Surrogate-model predictions

[ML-estimated r²SCAN+rVV10] P42/n Zr3Ge(100) on P4/mmm MnPd(001): work of separation W_sep = 3.4 J/m^2